Neural-network predictions for possibly hypothetical materials.

CaCuGe4S10 (space group P4/ncc, No. 130) was studied in ML-r2SCAN and HSE06, where its electronic part of the relative permittivity (εel) equals 4.92. Within ML-r2SCAN+U and HSE06, F6HfTi (space group R-3m, No. 166) is found to have an electronic part of the relative permittivity (εel) of 2.05. Within ML-HSE06 hybrid DFT, Cr2Cs4F12KRb (space group P21, No. 4) is found to have an electronic part of the relative permittivity (εel) of 2.18. Within ML-r2SCAN meta-GGA, Cs2PdF6 (space group P-3m1) is found to have an electronic part of the relative permittivity (εel) of 2.53. Within ML-r2SCAN+U and HSE06, Na3Co(CO3)(PO4) (sodium cobalt carbonophosphate) (space group P21, No. 4) is found to have an electronic part of the relative permittivity (εel) of 2.44. Within ML-r2SCAN meta-GGA, BaMn3S4Tb4Te6 (space group P21/c, No. 14) is found to have an electronic part of the relative permittivity (εel) of 8.02. Within ML-r2SCAN and r2SCAN+rVV10, AsSSeSi (space group P3m1, No. 156) is found to have an electronic part of the relative permittivity (εel) of 7.22. BrCl2OTa (space group C2/m, No. 12) was studied in ML-r2SCAN meta-GGA, where its ε∞ (r2SCAN) equals 3.91. Within ML-r2SCAN meta-GGA, NaO5SiTa (space group C2/c, No. 15) is found to have an ε∞ (r2SCAN) of 3.48. HO2P (space group P4/m, No. 83) was studied in ML-r2SCAN meta-GGA, where its ε∞ (r2SCAN) equals 2.31. ErS3Y (space group Pnma, No. 62) was studied in ML-r2SCAN and PBEsol, where its electronic part of the relative permittivity (εel) equals 7.55. Within ML-r2SCAN and r2SCAN+rVV10, Cl8H2KRu (space group P-1, No. 2) is found to have an electronic part of the relative permittivity (εel) of 4.18. Within ML-r2SCAN meta-GGA, O3SbSc (space group R3m, No. 160) is found to have an electronic part of the relative permittivity (εel) of 4.31. NiO4Se2Ta2 (space group C2, No. 5) was studied in ML-r2SCAN meta-GGA, where its ε∞ (r2SCAN) equals 8.5. Within ML-r2SCAN and r2SCAN+rVV10, BiLaPdS5 (space group Pc, No. 7) is found to have an electronic part of the relative permittivity (εel) of 12.6. Ba3Lu4Nb2NiO14 (space group P-1) was studied in ML-r2SCAN meta-GGA, where its electronic part of the relative permittivity (εel) equals 5.34. Within ML-r2SCAN and HSE06, AuCs2O4Pd (space group Amm2, No. 38) is found to have an electronic part of the relative permittivity (εel) of 3.90. Within ML-HSE06 hybrid DFT, Y4Sb2Se9 (space group C2/c) is found to have an electronic part of the relative permittivity (εel) of 8.8. MgCl2 (magnesium chloride) (space group Pnma, No. 62) was studied in ML-r2SCAN+rVV10 and HSE06, where its electronic part of the relative permittivity (εel) equals 2.81. S3SeSr4 (space group C2/m, No. 12) was studied in ML-r2SCAN and r2SCAN+rVV10, where its electronic part of the relative permittivity (εel) equals 4.42. Within ML-r2SCAN+U and HSE06, BaFeGa4O8 (space group Cm, No. 8) is found to have an electronic part of the relative permittivity (εel) of 3.47. BaGe3O9Zr (space group P21, No. 4) was studied in ML-r2SCAN meta-GGA, where its electronic part of the relative permittivity (εel) equals 3.23. Within ML-r2SCAN meta-GGA, K2NpHfO6 (space group Fm-3m) is found to have an electronic part of the relative permittivity (εel) of 4.65. Within ML-HSE06 hybrid DFT, Cd3(PO4)2 (space group R-3m) is found to have an electronic part of the relative permittivity (εel) of 3.21.